* Pm-3m TbHg(100) on P-6m2 InSe(0001): ML-r2SCAN+rVV10 with HSE06 band edges (remark: this method failed a lab check; 4f levels left out) electron barrier 0.73 eV
* Fm-3m Pt(100) on R-3 ZnGeO3(0001): ML-r2SCAN+rVV10 with HSE06 band edges (remark: this method failed a lab check) electron barrier 1.54 eV
* HoHg (111) [Pm-3m]/SrP (10-10) [P-62m] contact: ML-r2SCAN+rVV10 with HSE06 band edges (remark: this method failed a lab check; 4f levels left out) electron barrier 0.21 eV
* In (101) [I4/mmm]/CaMg2As2 (0001) [P-3m1] contact: ML-r2SCAN+rVV10 with HSE06 band edges (remark: this method failed a lab check) electron barrier 1.07 eV
* Ti3AlN (110) [Pm-3m]/LiNbO2 (0001) [P6_3/mmc] contact: ML-r2SCAN+rVV10 with HSE06 band edges (remark: this method failed a lab check) electron barrier 1.13 eV
* TiSi2 (001) [Cmcm]/KBrO3 (11-20) [R3m] contact, lattice match 2: ML-r2SCAN+rVV10 with HSE06 band edges (remark: this method failed a lab check) electron barrier 1.86 eV
* Ni3P (110) [I-4]/NaMgAs (001) [P4/nmm] contact: ML-r2SCAN+rVV10 with HSE06 band edges (remark: this method failed a lab check) electron barrier 0.76 eV
* HfN (100) [Fm-3m]/Cu2CdGeTe4 (001) [I-42m] contact: ML-r2SCAN+rVV10 with HSE06 band edges (remark: this method failed a lab check) electron barrier 0.28 eV
* Ir3Si (101) [I4/mcm]/In4Se3 (010) [Pnnm] contact: ML-r2SCAN+rVV10 with HSE06 band edges (remark: this method failed a lab check) electron barrier 0.17 eV
* Rh (100) [Fm-3m]/SrMg2N2 (0001) [P-3m1] contact: ML-r2SCAN+rVV10 with HSE06 band edges (remark: this method failed a lab check) electron barrier 1.90 eV
* In (110) [I4/mmm]/BaSe (100) [Fm-3m] contact: ML-r2SCAN+rVV10 with HSE06 band edges (remark: this method failed a lab check) electron barrier 0.79 eV
* TaB (010) [Cmcm]/Sr4P2O (001) [I4/mmm] contact: ML-r2SCAN+rVV10 with HSE06 band edges (remark: this method failed a lab check) electron barrier -0.04 eV
* P63/mmc Mg(10-11) on I41/a CaZnF4(112): ML-r2SCAN+rVV10 with HSE06 band edges (remark: this method failed a lab check) electron barrier 0.98 eV
* Fddd TiSi2(010) on Pnma BiF3(100): ML-r2SCAN+rVV10 with HSE06 band edges (remark: this method failed a lab check) electron barrier 1.63 eV
* Fm-3m VN(100) on Cmcm Ca3VN3(001): ML-r2SCAN+rVV10 with HSE06 band edges (remark: this method failed a lab check) electron barrier 0.71 eV
* Ta (100) [Im-3m]/Si3N4 (10-10) [P6_3/m] contact: ML-r2SCAN+rVV10 with HSE06 band edges (remark: this method failed a lab check) electron barrier 3.03 eV
* Ta2AlC (0001) [P6_3/mmc]/Ca3SiO (100) [Pnma] contact: ML-r2SCAN+rVV10 with HSE06 band edges (remark: this method failed a lab check) electron barrier 0.76 eV
* P4/mmm BaNb4O6(100) on R-3c LaAlO3(10-14): ML-r2SCAN+rVV10 with HSE06 band edges (remark: this method failed a lab check) electron barrier 1.22 eV
* RuAl (100) [Pm-3m]/HfGeO4 (001) [I4_1/a] contact: ML-r2SCAN+rVV10 with HSE06 band edges (remark: this method failed a lab check) electron barrier 1.99 eV
* Cu (110) [Fm-3m]/Y2O3 (110) [Ia-3] contact: ML-r2SCAN+rVV10 with HSE06 band edges (remark: this method failed a lab check) electron barrier 1.86 eV
* P63/mmc Pm(0001) on P41212 TeO2(110): ML-r2SCAN+rVV10 with HSE06 band edges (remark: this method failed a lab check; 4f levels left out) electron barrier 1.32 eV
* Cu3Al (100) [Pmmn]/MgO (100) [Fm-3m] contact, lattice match 2: ML-r2SCAN+rVV10 with HSE06 band edges (remark: this method failed a lab check) electron barrier 3.57 eV
* NbN (10-11) [P-6m2]/LiF (100) [Fm-3m] contact: ML-r2SCAN+rVV10 with HSE06 band edges (remark: this method failed a lab check) electron barrier 4.34 eV
* LaPb3 (100) [Pm-3m]/Ba2TiO4 (001) [P2_1/c] contact: ML-r2SCAN+rVV10 with HSE06 band edges (remark: this method failed a lab check) electron barrier 1.65 eV